Surrogate-model predictions

formula, space group, system, theory, remark, result
α-Al2O3, R-3c, As on O's site next to Ga on Al's site, ML-predicted hybrid DFT (HSE06), shallow levels aren't counted, (-/3-) CTL above the VBM 7.7 eV
rhombohedral LaAlO3, R-3c, I on O's site next to Ta on La's site, ML-estimated hybrid DFT (HSE06), shallow levels aren't counted, (3+/2+) CTL above the VBM 3.76 eV
wurtzite GaN, -, N-site C paired with a Cu interstitial defect, ML-estimated hybrid DFT (HSE06), shallow levels aren't counted, (+/0) CTL above the VBM 1.04 eV
monoclinic ZrO2, -, Zr-site Mn paired with Zr-site Sr, surrogate hybrid DFT (HSE06), shallow levels aren't counted, (0/-) CTL above the VBM 1.5 eV
copper oxide (Cu2O), Pn-3m, Cu-site Mg paired with Cu-site Si, estimated hybrid DFT (HSE06), shallow levels aren't counted, (2+/0) CTL above the VBM 1.02 eV
rutile SnO2, P42/mnm, Sn-site Si paired with Sn-site Si, surrogate hybrid DFT (HSE06), shallow levels aren't counted, (+/0) CTL above the VBM 0.91 eV
ZrSiO4, I41/amd, Si-site As paired with Si-site Be, estimated hybrid DFT (HSE06), shallow levels aren't counted, (-/3-) CTL above the VBM 5.12 eV
beta-Si3N4, P63/m, O on N's site next to interstitial K, estimated hybrid DFT (HSE06), shallow levels aren't counted, (0/2-) CTL above the VBM 4.43 eV